Task: estimate the ML-r²SCAN+rVV10 result for the CoAsS3 bilayer (remark: this method failed a lab check).
Answer: work of separation 0.35 J/m²

Task: estimate the ML-r²SCAN+rVV10 result for the ZrCl2 bilayer (remark: this method failed a lab check).
Answer: work of separation 0.25 J/m²

Task: estimate the ML-r²SCAN+rVV10 result for the Nb2CuS4 bilayer (remark: this method failed a lab check).
Answer: work of separation 0.40 J/m²

Task: estimate the ML-r²SCAN+rVV10 result for the V2NbSe4 bilayer (remark: this method failed a lab check).
Answer: work of separation 0.36 J/m²

Q: What does ML-r²SCAN+rVV10 give for bilayer PtTeS (remark: this method failed a lab check)?
A: The work of separation is 0.36 J/m².

Q: What does ML-r²SCAN+rVV10 give for bilayer ZrPTe3 (remark: this method failed a lab check)?
A: The work of separation is 0.31 J/m².

Task: estimate the ML-r²SCAN+rVV10 result for the Sb2TeSe2 bilayer (remark: this method failed a lab check).
Answer: work of separation 0.31 J/m²

Q: What does ML-r²SCAN+rVV10 give for the ScHS bilayer (remark: this method failed a lab check)?
A: The work of separation is 0.42 J/m².

Q: What does ML-r²SCAN+rVV10 give for the Na2ZnTe2O6(H2O)2 bilayer (remark: this method failed a lab check)?
A: The work of separation is 0.40 J/m².

Task: estimate the ML-r²SCAN+rVV10 result for bilayer PdNBr (remark: this method failed a lab check).
Answer: work of separation 0.27 J/m²

Task: estimate the ML-r²SCAN+rVV10 result for bilayer V2S (remark: this method failed a lab check).
Answer: work of separation 0.52 J/m²

Q: What does ML-r²SCAN+rVV10 give for the LiTa2S4 bilayer (remark: this method failed a lab check)?
A: The work of separation is 0.39 J/m².

Q: What does ML-r²SCAN+rVV10 give for bilayer GeNi2Te3 (remark: this method failed a lab check)?
A: The work of separation is 0.48 J/m².

Task: estimate the ML-r²SCAN+rVV10 result for the NbO2I bilayer (remark: this method failed a lab check).
Answer: work of separation 0.27 J/m²

Task: estimate the ML-r²SCAN+rVV10 result for bilayer TaCuTe2 (remark: this method failed a lab check).
Answer: work of separation 0.37 J/m²

Q: What does ML-r²SCAN+rVV10 give for the ScS2 bilayer (remark: this method failed a lab check)?
A: The work of separation is 0.34 J/m².

Task: estimate the ML-r²SCAN+rVV10 result for the BiCl3 bilayer (remark: this method failed a lab check).
Answer: work of separation 0.19 J/m²

Task: estimate the ML-r²SCAN+rVV10 result for the Ta2Pd3Te5 bilayer (remark: this method failed a lab check).
Answer: work of separation 0.35 J/m²

Q: What does ML-r²SCAN+rVV10 give for bilayer Ta2PtS6 (remark: this method failed a lab check)?
A: The work of separation is 0.34 J/m².

Task: estimate the ML-r²SCAN+rVV10 result for bilayer GeS (remark: this method failed a lab check).
Answer: work of separation 0.46 J/m²

Q: What does ML-r²SCAN+rVV10 give for the NbPdTe4 bilayer (remark: this method failed a lab check)?
A: The work of separation is 0.39 J/m².

Q: What does ML-r²SCAN+rVV10 give for bilayer CaSb2Te4 (remark: this method failed a lab check)?
A: The work of separation is 0.31 J/m².

Task: estimate the ML-r²SCAN+rVV10 result for the CuCTeO3F3 bilayer (remark: this method failed a lab check).
Answer: work of separation 0.27 J/m²

Q: What does ML-r²SCAN+rVV10 give for the SnTe bilayer (remark: this method failed a lab check)?
A: The work of separation is 0.39 J/m².